Learned estimates of DFT results for known or invented materials (not first-principles results)

When tetragonal As2 Ba2 Mn1 O2 Sr2 (I4/mmm, tetragonal) is calculated with ML-r2SCAN, the formation energy per atom is -2.0 eV atom⁻¹. We ran ML-r2SCAN on Ba2Ge3O8 (C2/m) and found that its static dielectric constant is 13. We ran ML-r2SCAN on the (310) surface of Cu2AgSnP7 (P21/m) and found that its VBM depth below vacuum is 4.8 eV. We ran ML-r²SCAN+rVV10 on cubic Cl6 Fr2 La1 Na1 (Fm-3m, cubic) and found that its predicted VBM–CBM gap is 5.4 eV.